Estimated by a model fitted to DFT

monoclinic HfO2, La on Hf's site next to interstitial N
functional: ML-HSE06
binding energy for La_Hf(-1) + N_i(0) → La_Hf–N_i(-1): 0.46 eV